Estimates, from a fitted model

# ML-estimated Debye temperature [kelvins]; ML-estimated indentation hardness [HV]; ML-estimated bulk modulus [GPa]
HgInAlTe$_4$ | 166, 160, 30
LuGaIr | 216, 716, 140
Tb$_5$Al$_3$ | 233, 350, 58
GaPtBi$_2$ | 146, 210, 80
BaPt$_2$Sb$_2$ | 182, 340, 90
Fe0.95Co0.05 | 457, 270, 160
Zr$_5$O$_3$ | 439, 1000, 180
K$_3$GdSi$_3$H$_2$O$_{10}$ [Pnma] | 398, 410, 55
RbMgSb | 216, 180, 24
Fe$_{2.4816}$B$_{0.1584}$GeTe$_2$ [P6$_3$/mmc] | 225, 340, 47
Ca$_2$Ni$_3$N$_3$ | 411, 653, 100
YGa$_4$Nb$_6$Sn$_3$Ir | 333, 647, 140
Ru7Si3 | 426, 1000, 260
LaZnCo4 | 277, 380, 110
BaRh2N2 | 314, 625, 100
Sc$_{0.2}$Lu$_{0.8}$C$_{0.98}$ [Fm$\bar{3}$m] | 418, 1200, 140
YbAl$_{0.97}$Co$_{0.03}$Pt$_4$ | 248, 644, 200
BaPtPd | 183, 310, 90
Se$_{0.92}$S$_{0.08}$ | 152, 65, 15
Ir$_{0.73}$Co$_{0.27}$O$_2$ | 435, 1400, 270
Cu$_5$SiSe$_2$ | 259, 310, 90
Yb$_{0.06}$Ho$_{1.94}$O$_3$ | 394, 900, 150
Ti0.96Zr0.04O2 [P42/mnm] | 755, 900, 210
NbSe$_{1.49}$S$_{0.51}$ | 229, 350, 48